Crystal, Symmetry, Theory, Result
Y8P3OSe4, "R-3m, rhombohedral", ML-r²SCAN, "ε″ (interband, 1.5 eV) 6.2"
Gd5Zr3, "P63/mcm, hexagonal", ML-r²SCAN, minimum plasma energy ħω_p 1.7 eV